These calculated values have been blurred a little, so none is exact.

The ε(2-/0) − E_v that approximate HSE06 assigns to substitutional gallium on the aluminum site in α-aluminium oxide (remark: some electrons of Ga_Al(-2) may be the host's own) is about 8.12 eV.
The table lists the approximate HSE06 E(solute in Ge) − E(solute in Si0.25Ge0.75) for zinc replacing germanium or silicon at the interface between the Ge layer and the Si0.25Ge0.75(001) substrate (impurity sheet density 1.59×10¹⁴ cm⁻²) (remark: the alloy is an ordered stand-in) as -0.24 eV.
Our approximate r2SCAN estimate of the minimum computed energy of the pair at 3.26 Å relative to the pair at its shortest separation (total charge -4) for substitutional carbon on the oxygen site next to substitutional magnesium on the hafnium site in hafnium dioxide (Pca2_1) is -0.14 eV.
Within the approximate r2SCAN approximation, the ε(+/2+) − E_v for substitutional nitrogen on the oxygen site next to substitutional strontium on the lanthanum site in hexagonal lanthanum(III) oxide (P-3m1) (remark: the host may rearrange around N_O–Sr_La(+2); the host may rearrange around N_O–Sr_La(+1)) takes the value 0.80 eV.
As for B on Ga's site next to interstitial F in wurtzite GaN (P63mc) (remark: B_Ga–F_i can rearrange into a lower defect; F_i can rearrange into a lower defect), the binding energy of the complex ((B_Ga–F_i)[0] formed from B_Ga[0] + F_i[0], isolated defects minus complex) with approximate r2SCAN comes out at 1.45 eV.
Estimated unrelaxed W_ad for crystalline Ni on amorphous HfO2 with 2 O/nm² between them (remark: a learned potential made the glass) (approximate r2SCAN): 1.53 J/m^2.
The predicted minimum computed energy of the pair at 4.01 Å relative to the pair at its shortest separation (total charge -1) for substitutional nitrogen on the oxygen site next to substitutional sulfur on the oxygen site in β-gallia (C2/m), using approximate r2SCAN, is 0.01 eV.
For the p-type Schottky barrier height of WC on In2AsP(001) (remark: this method failed a lab check: a barrier's change between two contacts on one III–V crystal; this method failed a lab check: a barrier's change between two nitrides or other such compounds on Si or Ge), approximate r²SCAN with HSE06 band edges yields about 0.69 eV.
Question: For a Σ9(114) grain boundary in Mo with C in hole 1, what is the segregation energy per defect in approximate r2SCAN? Answer: -2.3 eV.
At the approximate r2SCAN level, the most negative segregation energy for nickel in iridium at 850 K is about -0.14 eV.
At the approximate HSE06 level, the ε(0/+) − E_v for substitutional aluminum on the tin site next to substitutional antimony on the tin site in rutile stannic oxide (P4_2/mnm) is about 0.46 eV.
Our approximate r2SCAN estimate of the migration barrier height along [0 0 1] for Fe migration by the interstitial mechanism in GeO2 (P3121, α-quartz, charge +3, unpaired electrons: 5) is about 0.34 eV.
Here the binding energy of the complex (neutral defects, isolated defects minus complex) for a substitutional nitrogen dopant next to a substitutional nitrogen dopant in germanium is given by approximate HSE06 as 1.94 eV.
The approximate r²SCAN+rVV10 with HSE06 band edges result for the CBO (BiTeCl relative to WTe2) of a bilayer with BiTeCl on top of WTe2 (remark: unreliable, as it has next to no gap) is -1.94 eV.
With the approximate HSE06 functional, the 3D migration barrier for diffusion of interstitial cobalt in zinc blende boron arsenide (neutral, unpaired electrons: 1) works out to 1.03 eV.
